Surrogate-model predictions

ML-predicted HSE06 predicts that Mg on La's site next to interstitial Cr in hexagonal La2O3 has a stabilization energy of the pair in Mg_La(-1) + Cr_i(+2) → Mg_La–Cr_i(+1) of 1.15 eV. estimated HSE06 gives a complex of I at a C site and substitutional Sn on the Si sublattice in 4H-SiC a charge-neutral pair binding energy of 0 eV.